{"formula": "Zn2Ga12Si5", "sg": "C2/m", "xc": "ML-r2SCAN meta-GGA", "highest plasma frequency [eV]": 4.85}
{"formula": "LaOBr", "sg": "P4/nmm", "xc": "ML-r2SCAN shifted to the HSE06 gap+SOC", "refractive index at 589 nm (across c)": 2.09}
{"formula": "CdAg2GeSe2O2", "sg": "Fmm2", "xc": "ML-r2SCAN meta-GGA", "resistivity times mean free path [×10⁻¹⁶ Ω m²]": 538}
{"formula": "Co2Ge", "sg": "Pnma", "xc": "ML-r2SCAN meta-GGA", "vibrational free energy (100 K) [meV/atom]": 33.9}
{"formula": "GaAs0.3125Sb0.6875/In0.9375Al0.0625As0.25P0.75 heterojunction, pseudomorphic on InP(001)", "xc": "ML-HSE06+SOC", "predicted first layer's gap [eV]": 0.64}
{"formula": "In2 Sc2 Zr1", "sg": "Amm2", "xc": "ML-r2SCAN meta-GGA", "wavelength (dip in reflectance) [nm]": 476}
{"formula": "Y4GeO3", "sg": "R-3m", "xc": "ML-r2SCAN meta-GGA", "plasmonic quality −ε1/ε2 at 633 nm": 0.32}
{"formula": "Au1 La2 Rh4 Si3", "sg": "P-4m2", "xc": "ML-r2SCAN meta-GGA", "reflectance (650 nm) [%]": 52.7}